# Approximate values from a learned model

When S-site Ru (RuS) in C16H14N4O2S [P-1, triclinic] (under the most favorable growth conditions for the defect) is calculated with ML-r2SCAN+rVV10 with HSE06 band edges (remark: further charges may be stable), the defect formation energy with EF halfway between the VBM and CBM is 3.53 eV.

We ran an ML model of the study of a defect (r2SCAN, against HSE06's band edges) on Ti-site Nb (NbTi) in CaTiO3 [Pnma, orthorhombic] (remark: further charges may be stable) and found that its E_f(defect) at EF = (EV + EC)/2 for the most favorable chemical potentials is -1.07 eV.

When Rb-site Ca (CaRb) in Rb3CuF6 [I4/m, tetragonal] (under the most favorable growth conditions for the defect) is calculated with ML-r2SCAN with HSE06 band edges (remark: further charges may be stable), the defect formation energy with EF halfway between the VBM and CBM is 0.08 eV.

When an Al interstitial (Al_i) in Bi3SbTe6 [P21/m, monoclinic] is calculated with an ML model of the study of a defect (r2SCAN+rVV10, against HSE06's band edges) (remark: further charges may be stable), the E_f(defect) at EF = (EV + EC)/2 for the most favorable chemical potentials is 0.89 eV.

We ran ML-r2SCAN+rVV10 with HSE06 band edges on Sn vacancy in LiCuMgSnS4 [Pc] (in the growth that favours it most) (remark: further charges may be stable) and found that its defect formation energy with EF halfway between the VBM and CBM is 3.04 eV.

We ran ML-r2SCAN+rVV10 with HSE06 band edges on Mg on Al's site in AgCd2AlTe4 [I-42m] (in the growth that favours it most) (remark: further charges may be stable) and found that its defect formation energy with EF halfway between the VBM and CBM is 0.23 eV.

When Cl on S's site in Ba2CuAl2Si3S12 [I4/mcm] is calculated with an ML model of the study of a defect (r2SCAN, against HSE06's band edges) (remark: further charges may be stable), the E_f(defect) at EF = (EV + EC)/2 for the most favorable chemical potentials is 0.72 eV.

We ran ML-r2SCAN with HSE06 band edges on O-site Au (AuO) in Ba6Ra3Sr4Ca8O21 [Cmc21, orthorhombic] (under the most favorable growth conditions for the defect) (remark: further charges may be stable) and found that its defect formation energy with EF halfway between the VBM and CBM is 2.58 eV.

When an Ag interstitial (Ag_i) in Ga4SnO7 [Pmn21, orthorhombic] (under the most favorable growth conditions for the defect) is calculated with ML-r2SCAN with HSE06 band edges (remark: further charges may be stable), the defect formation energy with EF halfway between the VBM and CBM is 0.79 eV.

When Mg-site Th (ThMg) in MgB7 [Imma, orthorhombic] is calculated with an ML model of the study of a defect (r2SCAN, against HSE06's band edges) (remark: further charges may be stable), the E_f(defect) at EF = (EV + EC)/2 for the most favorable chemical potentials is 1.60 eV.

We ran ML-r2SCAN with HSE06 band edges on the Ga self-interstitial (Ga_i) in Ga2Se3 [Cc, monoclinic] (under the most favorable growth conditions for the defect) (remark: further charges may be stable) and found that its defect formation energy with EF halfway between the VBM and CBM is 2.05 eV.

When the In self-interstitial (In_i) in Bi2In4S9 [P-3c1, trigonal] (under the most favorable growth conditions for the defect) is calculated with ML-r2SCAN+rVV10 with HSE06 band edges (remark: further charges may be stable), the defect formation energy with EF halfway between the VBM and CBM is 0.43 eV.

We ran ML-r2SCAN+rVV10 with HSE06 band edges on Te vacancy in Ba6TeSe2S3 [C2/m] (in the growth that favours it most) (remark: further charges may be stable) and found that its defect formation energy with EF halfway between the VBM and CBM is -1.09 eV.

When Li-site Tb (TbLi) in LiCuCO3 [P21/c, monoclinic] (under the most favorable growth conditions for the defect) is calculated with ML-r2SCAN with HSE06 band edges (remark: further charges may be stable), the defect formation energy with EF halfway between the VBM and CBM is 5.13 eV.

When P-site N (NP) in CoP2 [P21/c, monoclinic] (under the most favorable growth conditions for the defect) is calculated with ML-r2SCAN with HSE06 band edges (remark: further charges may be stable), the defect formation energy with EF halfway between the VBM and CBM is 2.52 eV.

When interstitial Ag in Lu2Ti4O11 [C2/c] is calculated with an ML model of the study of a defect (r2SCAN, against HSE06's band edges) (remark: further charges may be stable), the E_f(defect) at EF = (EV + EC)/2 for the most favorable chemical potentials is 2.47 eV.

When a H interstitial (H_i) in BeHfN2 [I41/amd, tetragonal] (under the most favorable growth conditions for the defect) is calculated with ML-r2SCAN with HSE06 band edges (remark: further charges may be stable), the defect formation energy with EF halfway between the VBM and CBM is 0.57 eV.

We ran ML-r2SCAN with HSE06 band edges on Ca-site Th (ThCa) in Ca2CuZn2N3 [P63/mmc, hexagonal] (under the most favorable growth conditions for the defect) (remark: further charges may be stable) and found that its defect formation energy with EF halfway between the VBM and CBM is 1.25 eV.

We ran ML-r2SCAN+rVV10 with HSE06 band edges on Cd-site Li (LiCd) in Cd2ZnSe2S [Cmc21, orthorhombic] (under the most favorable growth conditions for the defect) (remark: further charges may be stable) and found that its defect formation energy with EF halfway between the VBM and CBM is 0.21 eV.

We ran an ML model of the study of a defect (r2SCAN, against HSE06's band edges, with one trapped carrier's self-interaction removed) on O-site Ge (GeO) in TeSO4 [Cc, monoclinic] (remark: further charges may be stable) and found that its E_f(defect) at EF = (EV + EC)/2 for the most favorable chemical potentials is 3.96 eV.

We ran ML-r2SCAN+rVV10 with HSE06 band edges on Br on Se's site in K2Y2HfSe6 [C2/m] (in the growth that favours it most) (remark: further charges may be stable) and found that its defect formation energy with EF halfway between the VBM and CBM is -0.25 eV.

We ran ML-r2SCAN with HSE06 band edges on N on O's site in Bi2W3O12 [P21/c] (in the growth that favours it most) (remark: further charges may be stable) and found that its defect formation energy with EF halfway between the VBM and CBM is 2.87 eV.

We ran ML-r2SCAN+rVV10 with HSE06 band edges on a missing Th atom (VTh) in Sr3CeTh2P6 [C2/m, monoclinic] (under the most favorable growth conditions for the defect) (remark: further charges may be stable) and found that its defect formation energy with EF halfway between the VBM and CBM is 3.70 eV.

We ran ML-r2SCAN+rVV10 with HSE06 band edges on As-site C (CAs) in LiBaAs [P-6m2, hexagonal] (under the most favorable growth conditions for the defect) (remark: further charges may be stable) and found that its defect formation energy with EF halfway between the VBM and CBM is 2.90 eV.

We ran ML-r2SCAN with HSE06 band edges on Se on O's site in Ba3ZnNb2O9 [P-3m1] (in the growth that favours it most) (remark: further charges may be stable) and found that its defect formation energy with EF halfway between the VBM and CBM is 2.46 eV.

When Ag-site Nb (NbAg) in Ag2GeSeS2 [Cmc21, orthorhombic] is calculated with an ML model of the study of a defect (r2SCAN, against HSE06's band edges) (remark: further charges may be stable), the E_f(defect) at EF = (EV + EC)/2 for the most favorable chemical potentials is 2.66 eV.

We ran ML-r2SCAN+rVV10 with HSE06 band edges on a missing Se atom (VSe) in ordered MgTe0.75Se0.25 [P-43m, cubic] (under the most favorable growth conditions for the defect) (remark: further charges may be stable) and found that its defect formation energy with EF halfway between the VBM and CBM is 1.62 eV.

When a missing C atom (VC) in HfZnAu2C6N8 [R3, rhombohedral] (under the most favorable growth conditions for the defect) is calculated with ML-r2SCAN with HSE06 band edges (remark: further charges may be stable), the defect formation energy with EF halfway between the VBM and CBM is 2.45 eV.

We ran ML-r2SCAN with HSE06 band edges on Zn-site Cr (CrZn) in SrCaZnP2 [Cmc21, orthorhombic] (under the most favorable growth conditions for the defect) (remark: further charges may be stable) and found that its defect formation energy with EF halfway between the VBM and CBM is 0.47 eV.

When a Li interstitial (Li_i) in Cu2HgSiTe3S [Cm, monoclinic] is calculated with an ML model of the study of a defect (r2SCAN+rVV10, against HSE06's band edges) (remark: further charges may be stable), the E_f(defect) at EF = (EV + EC)/2 for the most favorable chemical potentials is 0.96 eV.

We ran ML-r2SCAN with HSE06 band edges on S-site B (B_S) in VCuSF [P4/nmm, tetragonal] (under the most favorable growth conditions for the defect) (remark: further charges may be stable) and found that its defect formation energy with EF halfway between the VBM and CBM is 2.73 eV.

We ran an ML model of the study of a defect (r2SCAN+rVV10, against HSE06's band edges) on interstitial Br in Cu2HgAl2Te5 [C2221] (remark: further charges may be stable) and found that its E_f(defect) at EF = (EV + EC)/2 for the most favorable chemical potentials is 2.40 eV.